# Approximate values from a learned model for possibly hypothetical materials (not first-principles results)

Cu1 Ir1 Sn4 (space group P6_3/mmc)
functional: ML-r2SCAN meta-GGA
transverse sound speed: 1.9 km/s

La2 N5 Ti1 V1 (space group Cmc2_1)
functional: ML-r2SCAN shifted to the HSE06 gap
predicted onset above band gap: 0.39 eV